Estimates for ideal, clean interfaces

crystal; theory; remark; work of separation [J/m²]
orthorhombic SrSn(010)/tetragonal SnO2(100) interface; ML-r²SCAN+rVV10; this method failed a lab check: work of separation; 1.43
C40 TaGe2(10-10)/cubic CoCr2O4(110) interface; ML-r²SCAN+rVV10; this method failed a lab check: work of separation; 2.49
R32 Ni3S2(01-12) on P6/mmm LaCu2(10-11); ML-r²SCAN+rVV10; -; 2.79
cubic BaF2(110)/monoclinic As2Se3(010) interface; ML-r²SCAN+rVV10; -; 0.35
cubic Ti2C(100)/tetragonal ZnSnAs2(100) interface; ML-r²SCAN+rVV10; this method failed a lab check: work of separation; 2.3
rock-salt PaN(111)/hexagonal TiB2(10-12) interface; ML-r²SCAN+rVV10; -; 3.67
CuPd(110) on TiN(110) (rock salt structure); ML-r²SCAN+rVV10; this method has passed no lab check, and failed one on pairs that react; 3.28
tetragonal TaO2(101)/β′-NbRu(111) interface; ML-r²SCAN+rVV10; -; 3.08
rutile RuO2(110)/tetragonal PtS(101) interface; ML-r²SCAN+rVV10; this method failed a lab check: work of separation; 1.2
tetragonal NiSi3P4(102)/β-TeO3(01-12) interface; ML-r²SCAN+rVV10; -; 2.97
orthorhombic SrCaSi(100)/fluorite CaF2(111) interface; ML-r²SCAN+rVV10; -; 0.43
rhombohedral NaHoS2(10-11)/orthorhombic Ca2Si(001) interface; ML-r²SCAN+rVV10; -; 1.07